Estimates, from a fitted model

For each compound: ML-estimated Debye temperature [K]; ML-estimated volume per atom [Å³ per atom]; ML-estimated Young's modulus [GPa]
V2FeCoSb2 = 348 16.05 160
CoGe2 = 397 14.39 180
Na0.95Cs0.05Cl = 295 23.4 34
orthorhombic CsCuAs [Pnma] = 165 30.1 32
Ca2VB6 = 824 10.90 300
Fe11Si8 = 509 11.94 220
Li2Cu3B = 319 12.12 80
Mg2S5O6 = 421 15.60 66
InSn2 = 144 26.7 34
OPt7 = 233 14.30 180
tetragonal SmMo2Ge2C [P4/mmm] = 350 16.24 210
SrNb3Fe3Sb4 = 292 19.71 140
Rb4Si23 = 446 20.6 130
Cu2P = 328 13.04 120
ScI3 = 134 38.3 24
Pr2FeGe3 = 275 21.0 110
Si7Rh3 = 515 14.50 210
Rb2Ni3Sb3 = 171 26.5 41
Sn2TlW5 = 261 17.91 200
Pb0.9Sn0.2Se0.8Te0.1 = 173 29.2 60
YIrBi3 = 167 26.1 76
Sr2CuS0.25W0.75O6 = 365 12.46 140
Na2As3 = 233 24.9 33
Na6NbSi3S3O = 337 20.7 55
Gd0.94La0.06 = 173 33.4 53
ErNi0.96Sb0.99P0.01 = 314 20.6 140
LiHfS2 = 322 17.06 110
FeSb0.08As1.92 = 496 15.46 260
SrPdP3 = 322 19.77 100
DyTlCo4 = 265 15.08 120
orthorhombic O3Y [Cmcm] = 450 11.85 140
HoPd2Al3 = 374 17.31 170